A fitted model's guesses.

At the ML-r²SCAN level, GaGeKN4Si (Pc) shows a ΔHf of -0.68 eV per atom.
According to ML-r²SCAN, Cr11Mg2Si10 (C2/m) has a ΔHf of -0.15 eV per atom.